Ca3LaIr (space group C2) was studied in ML-DFT (r2SCAN), where its maximum Drude plasma frequency equals 2.01 eV.
Within ML-r2SCAN+rVV10 shifted to the HSE06 gap, CsAgCBrF2 (space group P6_3mc) is found to have a birefringence in the long-wavelength limit of 0.188.